compound, space group, system, theory, remark, result
2L-HgAsSe3, -, -, ML-r²SCAN+rVV10, this method failed a lab check, work of separation 0.29 J/m²
MgCu2/diamond(110) interface, -, -, ML-r²SCAN with HSE06 band edges, this method failed a lab check, electron barrier 4.1 eV
amorphous Si0.68Li0.32O1.52, -, -, ML-r²SCAN+rVV10, a learned potential made the glass, formation energy -2.9 eV/atom
Sr7W4O19 (strontium tungsten oxide), C2/m, iodine replacing oxygen (I_O), "an ML model of the study of a defect (r²SCAN, against HSE06's band edges)", further charges may be stable, "defect's formation energy in mid-gap, under the growth that favours it 1.5 eV"
Sr-Zn-In compound Sr2ZnIn8, P4/mmm, -, ML-r2SCAN, -, shear modulus 18 GPa
"tetragonal HgCdTe2(001) [zincblende (100)]/trigonal SiO2(10-10) heterojunction, lattice match 3", -, -, ML-r²SCAN+rVV10 with HSE06 band edges, -, valence offset (film less substrate) 3.7 eV
Be(0001) on TiSi-ended Ti5Si3(0001) (Mn5Si3 structure), -, -, ML-r²SCAN+rVV10, this method failed a lab check, work of separation 2.9 J/m²
Ba2NiTiO5 (barium nickel titanium oxide), P4/mmm, -, ML-r²SCAN+rVV10, -, hole mass 1.5 m_e
4H-SiC–amorphous Ti0.8Nd0.2O1.9 interface, -, -, ML-r²SCAN with hybrid band edges, a learned potential made the glass; this method failed a lab check; 4f levels left out, electron barrier -0.4 eV
Li8Sb4Se9S3, P-1, -, ML-r2SCAN, -, estimated band gap 1.7 eV
La-In-Cu-Ni compound La6In9Cu2Ni8, P-6, -, ML-r2SCAN, -, plasma frequency 2.6 eV
Cs3K4HSe4O16, P21/c, -, ML-HSE06, -, electronic permittivity 2.4